Approximate values from a learned model:

an ML model of a dielectric-dependent hybrid with spin–orbit coupling run on Ca0.5Sr0.5HfO3/SrHfO3 heterostructure grown on GdScO3(001) (remark: this method failed a lab check) finished: hole barrier from the first layer into the second = 0.0 eV
ML-r²SCAN+rVV10 with HSE06 band edges run on PtP2 (100)/Ga2Te5 (121) heterojunction finished: valence offset (film less substrate) = 0.0 eV
ML-DFT (r2SCAN) run on CaThTa2O8 (#5) finished: formation energy = -3.5 eV/atom
ML-DFT (r2SCAN) run on Er on GaN(10-10) finished: interface energy = -3.1 J/m²
ML-DFT (r2SCAN) run on RbAlAs2S5 (#1) finished: estimated band gap = 2.2 eV
ML-HSE06 with spin–orbit coupling run on AlSb0.9375As0.0625/GaSb0.9375As0.0625 heterostructure grown on GaSb(001) (remark: this method failed a lab check) finished: hole barrier from the first layer into the second = -0.5 eV
ML-DFT (r2SCAN) run on glassy silicon aluminum yttrium oxynitride (Si0.47Al0.45Y0.08O0.694N0.694) (remark: a learned potential made the glass) finished: static dielectric constant = 9
ML-r²SCAN+rVV10 run on monolayer ZrSe3 on PtTe2 finished: unrelaxed work of separation = 0.4 J/m²